Values estimated by a neural network (not simulated directly):

[an ML model of the study of adsorption in HSE06+D4 (starting from r2SCAN's structures)] CaGe2Ga3 [P6/mmm], (10-11)-oriented surface: E_ads(H) from HSE06+D4 = -0.11 eV
[ML-r²SCAN] CaYb2O4 [Pnma]: compression modulus = 132 GPa
[ML-r²SCAN] Zr2Ta2Tl4Pb2WO16 [R3m]: effective hole mass = 1.47 m_0
[ML-r2SCAN+rVV10] P43212 SiO2(100) on P-1 In4Sn3O12(001) (remark: this method failed a lab check): work of interfacial separation = 2.58 J/m²
[ML-r2SCAN+rVV10] Sr3Mg8BeZn4Te16 [Cm], (10-1) surface: IP = 5.47 eV
[ML-r²SCAN] CaY2F8 [C2/m]: formation energy from the elements = -3.92 eV/atom
[ML-r²SCAN] Er5Ga3 on α-Ga2O3(0001): interfacial energy γ = -5.01 J/m²
[ML-r²SCAN] Zr5RhSb3 [P6_3/mcm]: intraband plasma frequency = 2.85 eV